Note: every value here is a machine-learned estimate of the named method's result; none was calculated or measured. Some random noise has been added.

Next is an interstitial Co atom at the interface that Si(001) forms with Mg (hcp) (remark: an idealized interface), where ML-predicted r2SCAN meta-GGA puts the segregation energy (best interface site versus semiconductor bulk, negative values favour pile-up) at -2.1 eV.
With exchange and correlation described by ML-predicted r2SCAN meta-GGA, the segregation energy (minimum dopant energy over interface sites minus its energy within the semiconductor) for Er5Si3 (Mn5Si3 type) on Si(111) with substitutional Be at the interface (remark: an idealized interface) is -1.5 eV.
The ML-predicted r2SCAN meta-GGA energy of segregation (dopant at the optimal interface site minus dopant in the semiconductor) for C occupying one Si site at the plane of contact between Lu (hcp) and SiGe(110) (remark: an idealized interface) is -1.8 eV.
For an extra Li atom between lattice sites at the buried interface of Au-covered Si(110) (remark: an idealized interface), we find the ML-predicted r2SCAN meta-GGA segregation energy (best interface site versus semiconductor bulk, negative values favour pile-up) to be -1.3 eV.
The ML-predicted r2SCAN meta-GGA prediction for the minimum segregation energy (interface minus semiconductor interior, at the most favourable site) of the Hf_i defect at the interface between Ti3Rh5 and Si(111) (remark: an idealized interface) is -3.5 eV.
In ML-predicted r2SCAN meta-GGA, the interfacial segregation energy associated with substitutional P at the junction of TiSi and SiGe(001) (remark: an idealized interface) is -1.80 eV.
In the case of an interface between ScGe and Si(001) containing a substitutional As atom (remark: an idealized interface), the best-site segregation energy (interface minus semiconductor interior) from ML-predicted r2SCAN meta-GGA is -1.4 eV.
ML-predicted r2SCAN meta-GGA puts the segregation energy (negative when the best interface site is more stable than a site inside the semiconductor) for C at an interstitial site sitting between the Ti2Ga3 film and the Si(001) surface (remark: an idealized interface) at about -2.9 eV.
[ML-predicted r2SCAN meta-GGA] The dopant segregation energy (best interface site relative to the semiconductor interior, negative if the interface is preferred) for substitutional Bi at the Nb3Au2 (relaxed from COD 1510447)/Ge(001) interface (remark: an idealized interface) is -1.27 eV.
